Rough figures, taken from calculations and perturbed at random

Calculations on the Sr_Zr-F_i complex in monoclinic ZrO2 [P21/c] with approximate HSE06 (remark: Sr_Zr–F_i(0) can rearrange into a lower defect; the host may rearrange around Sr_Zr–F_i(0); Sr_Zr–F_i(-1) can rearrange into a lower defect; the host may rearrange around Sr_Zr–F_i(-1); Sr_Zr–F_i can rearrange into a lower defect) yield a E(0/-1) − E_VBM of 0.99 eV.
With approximate HSE06, we obtain for F on O's site in ZrSiO4 [I41/amd] (remark: the host may rearrange around F_O(-1)) a ε(+1/-1) − E_V of 5.59 eV.
Calculations on a nearest-neighbor pair of a nitrogen vacancy and the aluminum vacancy in wurtzite AlN [P63mc] with approximate HSE06 yield a (0/-1) level measured from the valence band maximum of 2.52 eV.
With approximate HSE06, we obtain for Si at a site normally held by As and a vacancy on the As sublattice side by side in zinc-blende BAs (remark: Si_As–v_As(+1) can rearrange into a lower defect; Si_As–v_As(0) can rearrange into a lower defect; at or just beyond a band edge in HSE06) an energy of the +1/0 transition above the valence band top of -0.04 eV.
With approximate HSE06, we obtain for a single Ca atom replacing Hf directly beside a single Ta atom replacing Hf in monoclinic HfO2 a E(-2/-3) − E_VBM of 6.02 eV.
Calculations on the Al_Ge-Ga_Ge complex in rutile GeO2 with approximate HSE06 yield a thermodynamic charge transition level (0/-1) from the valence band of 0.25 eV.
With approximate HSE06, we obtain for As in place of one Ga atom paired with Si in place of one Ga atom in zinc-blende GaAs an energy of the +3/+2 transition above the valence band top of 0.26 eV.
Calculations on Al on Si's site next to Al on Si's site in 4H-SiC with approximate HSE06 yield a -1/-2 level, VBM-referenced of 0.5 eV.